Predictions of a model fitted to DFT for possibly hypothetical materials (not first-principles results).

ML-r2SCAN run on gallium vanadate (space group C2221) finished: 33 component of the elastic stiffness tensor in Voigt notation = 47 GPa
ML-r2SCAN run on NiAg3 (space group P-6m2) finished: 33 component of the elastic stiffness tensor in Voigt notation = 195 GPa
ML-r2SCAN run on Lu2W3O12 (space group P1) finished: 33 component of the elastic stiffness tensor in Voigt notation = 130 GPa
ML-r2SCAN run on Mn2Cu2Si3Sb3Pd2 (space group P-3m1) finished: 33 component of the elastic stiffness tensor in Voigt notation = 142 GPa
ML-r2SCAN run on Gd2InNi7Rh4 (space group I4/mmm) finished: 33 component of the elastic stiffness tensor in Voigt notation = 235 GPa
ML-r2SCAN run on La2Ni2Zn15 (space group R-3m) finished: 33 component of the elastic stiffness tensor in Voigt notation = 161 GPa
ML-r2SCAN+rVV10 run on Y3BiS2 (space group P-3m1) finished: 33 component of the elastic stiffness tensor in Voigt notation = 128 GPa
ML-r2SCAN run on SrScIr (space group P4/nmm) finished: 33 component of the elastic stiffness tensor in Voigt notation = 57 GPa
ML-r2SCAN+rVV10 run on As8Te9 (space group R-3m) finished: 33 component of the elastic stiffness tensor in Voigt notation = 32 GPa
ML-r2SCAN run on Zr12Ti18In5Sb5 (space group R-3m) finished: 33 component of the elastic stiffness tensor in Voigt notation = 198 GPa
ML-r2SCAN run on Sr3YSb8Ir8 (space group Pmn21) finished: 33 component of the elastic stiffness tensor in Voigt notation = 202 GPa
ML-r2SCAN run on ZrTa8TiNb3Cr3 (space group R-3m) finished: 33 component of the elastic stiffness tensor in Voigt notation = 265 GPa
ML-r2SCAN+U run on Zn2PuO4 (space group Imma) finished: 33 component of the elastic stiffness tensor in Voigt notation = 191 GPa
ML-r2SCAN run on YCoSi3 (space group P63/mmc) finished: 33 component of the elastic stiffness tensor in Voigt notation = 241 GPa
ML-r2SCAN+rVV10 run on Ba3Bi3Te6Pt8 (space group Cm) finished: 33 component of the elastic stiffness tensor in Voigt notation = 97 GPa
ML-r2SCAN+rVV10 run on thallium hexachlorostannate (space group P21/c) finished: 33 component of the elastic stiffness tensor in Voigt notation = 30 GPa
ML-r2SCAN and HSE06 run on RaLaMnCuIrO8 (space group C2) finished: 33 component of the elastic stiffness tensor in Voigt notation = 167 GPa
ML-r2SCAN run on VPtCo (space group Cmcm) finished: 33 component of the elastic stiffness tensor in Voigt notation = 325 GPa
ML-r2SCAN run on NiSnTe3 (space group R32) finished: 33 component of the elastic stiffness tensor in Voigt notation = 60 GPa
ML-r2SCAN run on Ca2Ag3PdAs4 (space group P-4m2) finished: 33 component of the elastic stiffness tensor in Voigt notation = 110 GPa
ML-r2SCAN run on Si12VNi3 (space group P-3m1) finished: 33 component of the elastic stiffness tensor in Voigt notation = 240 GPa
ML-r2SCAN+rVV10 run on Nb3Se2 (space group P3m1) finished: 33 component of the elastic stiffness tensor in Voigt notation = 77 GPa
ML-r2SCAN run on La3RhIn5 (space group P-62m) finished: 33 component of the elastic stiffness tensor in Voigt notation = 108 GPa
ML-r2SCAN run on YMgO2Cl (space group P4mm) finished: 33 component of the elastic stiffness tensor in Voigt notation = 58 GPa
ML-r2SCAN+rVV10 run on SrTiSb2 (space group R-3m) finished: 33 component of the elastic stiffness tensor in Voigt notation = 82 GPa
ML-r2SCAN run on ZrCuP (space group P-6m2) finished: 33 component of the elastic stiffness tensor in Voigt notation = 232 GPa
ML-r2SCAN run on Sc7TaIn5Cu2 (space group Cmcm) finished: 33 component of the elastic stiffness tensor in Voigt notation = 114 GPa
ML-r2SCAN run on AlZnCdGaCo4N4 (space group P4mm) finished: 33 component of the elastic stiffness tensor in Voigt notation = 247 GPa
ML-r2SCAN+rVV10 run on N24H20AlCl4Sb (space group I-4) finished: 33 component of the elastic stiffness tensor in Voigt notation = 42 GPa
ML-r2SCAN+rVV10 run on AgVAs2S6 (space group P1) finished: 33 component of the elastic stiffness tensor in Voigt notation = 34 GPa
ML-r2SCAN run on LaNbPd2Cu2 (space group P-3m1) finished: 33 component of the elastic stiffness tensor in Voigt notation = 157 GPa
ML-r2SCAN run on La9Sn10Sb5Rh3 (space group P-62m) finished: 33 component of the elastic stiffness tensor in Voigt notation = 112 GPa